Within ML-DFT (r2SCAN), LuTaO4 [C2/m] (T/K = 300) is found to have a κ_lat (grain size 100 nm) of 4.6 W/(m·K). Sr3MgHf2O8 [C2/c] (at 300 K) was studied in ML-DFT (r2SCAN), where its κ_lat (grain size 100 nm) equals 1.94 W/(m·K). Within ML-DFT (r2SCAN), SrMnOSe [Cmc21] (T/K = 300) is found to have a κ_lat (grain size 100 nm) of 2.58 W/(m·K). SnGe2Se9 [P-1] (at 300 K) was studied in ML-r²SCAN+rVV10, where its κ_lat (grain size 100 nm) equals 0.66 W/(m·K). Nd2MgO4 [P42/ncm] (T/K = 300) was studied in ML-r²SCAN+U, where its κ_lat (grain size 100 nm) equals 2.70 W/(m·K). Within ML-DFT (r2SCAN), Li2B12H12 [Fm-3] (T/K = 300) is found to have a κ_lat (grain size 100 nm) of 1.26 W/(m·K). Within ML-r²SCAN+rVV10, YCuTe2 [Pnma] (T/K = 300) is found to have a κ_lat (grain size 100 nm) of 0.97 W/(m·K). Within ML-r²SCAN+rVV10, Ba2HgAs2 [Cmc21] (T/K = 300) is found to have a κ_lat (grain size 100 nm) of 0.78 W/(m·K). Within ML-r²SCAN+U, YFeO3 [R3c] (at 300 K) is found to have a κ_lat (grain size 100 nm) of 4.4 W/(m·K). LiMnP2O7 [R3m] (T/K = 300) was studied in ML-r²SCAN+U, where its κ_lat (grain size 100 nm) equals 2.20 W/(m·K). Within ML-DFT (r2SCAN), GdMg3In2AsS8 [P21/c] (T/K = 300) is found to have a κ_lat (grain size 100 nm) of 1.09 W/(m·K). Ag2As4Se7 [P1] (T/K = 300) was studied in ML-r²SCAN+rVV10, where its κ_lat (grain size 100 nm) equals 0.395 W/(m·K). Sr2ZnAsP [Cmc21] (T/K = 300) was studied in ML-r²SCAN+rVV10, where its κ_lat (grain size 100 nm) equals 1.18 W/(m·K). Within ML-DFT (r2SCAN), CaZn5Te6 [C2/m] (T/K = 300) is found to have a κ_lat (grain size 100 nm) of 0.74 W/(m·K). Within ML-DFT (r2SCAN), SrBi6O4(PO4)4 [P-1] (T/K = 300) is found to have a κ_lat (grain size 100 nm) of 1.00 W/(m·K). Within ML-DFT (r2SCAN), Mg6MnN5 [P63/mcm] (T/K = 300) is found to have a κ_lat (grain size 100 nm) of 6.6 W/(m·K).